Surrogate-model predictions

{"compound": "monoclinic HfO2", "space_group": "P21/c", "system": "nearest-neighbour pair of the K interstitial and the S-on-O substitution", "method": "ML-estimated HSE06", "remark": "shallow levels aren't counted", "position of the +7/+5 level above the VBM [eV]": 0.73}